None of the values below was calculated or measured; each is a machine-learned estimate of what the named method would yield. Some random noise has been added.

We report the ML-estimated HSE06 complex binding energy (sum of the two neutral formation energies minus that of the neutral pair) for the first-neighbour pair formed by the Ni interstitial and Al occupying one Si site in silicon as 1.0 eV.
If ML-estimated HSE06 is used for a vacancy with one Te on neighbouring lattice sites in Ge (Fd-3m) with Ru at an interstitial site attached, the resulting capture energy (drop in energy on adding one neutral interstitial to the neutral cluster) is about 3.39 eV.
With exchange and correlation described by ML-estimated HSE06, the stepwise interstitial binding energy for the Ti interstitial attached to the vacancy-dopant cluster P3V in Ge (Fd-3m) (remark: all defects neutral) is 2.88 eV.
Entry for a film of Pt(001) on α-cristobalite-type SiO2(111) with 3.8 atoms/nm² of S at the interface (remark: this method failed a lab check: a work of adhesion's change between two substrates): ML-estimated r2SCAN+rVV10 film-substrate work of separation (including relaxation, with the impurity remaining on the surface where it is more stable) = about 0.5 J/m².
